# ML estimates for real and hypothetical materials (not simulated directly)

[ML-r²SCANh] TlCuSiSbAuSe3 [P-1] (remark: without LO-TO splitting): top zone-centre optical mode = 447 cm-1